Ca2Rh2AuIn (#72) by ML-r²SCAN => resistivity times mean free path along best axis 18.8 ×10⁻¹⁶ Ω m²
Au6Zn (C2/m) by ML-r²SCAN => resistivity times mean free path along best axis 9.4 ×10⁻¹⁶ Ω m²
ScMn4Sb2 (P42/mnm) by ML-r²SCAN => resistivity times mean free path along best axis 27.6 ×10⁻¹⁶ Ω m²
Fe3Rh3Pd2 (#160) by ML-r²SCAN => resistivity times mean free path along best axis 9.4 ×10⁻¹⁶ Ω m²
AgCrRhP2 (#119) by ML-r²SCAN => resistivity times mean free path along best axis 20.7 ×10⁻¹⁶ Ω m²
Mg6SnGa2 (#55) by ML-r²SCAN => resistivity times mean free path along best axis 12.3 ×10⁻¹⁶ Ω m²
Rh2IrGa6 (#12) by ML-r²SCAN => resistivity times mean free path along best axis 12.0 ×10⁻¹⁶ Ω m²
CaTaNi2 (#25) by ML-r²SCAN => resistivity times mean free path along best axis 10.7 ×10⁻¹⁶ Ω m²
MgZrAgIn (#47) by ML-r²SCAN => resistivity times mean free path along best axis 12.8 ×10⁻¹⁶ Ω m²
Ti2Cu5Zn5 (#47) by ML-r²SCAN => resistivity times mean free path along best axis 11.7 ×10⁻¹⁶ Ω m²
TaNbMo (#12) by ML-r²SCAN => resistivity times mean free path along best axis 6.12 ×10⁻¹⁶ Ω m²
Pd3Sc2Ga (#62) by ML-r²SCAN => resistivity times mean free path along best axis 13.2 ×10⁻¹⁶ Ω m²
Pd9Cu2In (#123) by ML-r²SCAN => resistivity times mean free path along best axis 8.8 ×10⁻¹⁶ Ω m²
LaYNi4In2 (#25) by ML-r²SCAN => resistivity times mean free path along best axis 12.9 ×10⁻¹⁶ Ω m²
YCo (#166) by ML-r2SCAN+rVV10 => resistivity times mean free path along best axis 19.2 ×10⁻¹⁶ Ω m²
Ti2WC (R3m) by ML-r²SCAN => resistivity times mean free path along best axis 12.1 ×10⁻¹⁶ Ω m²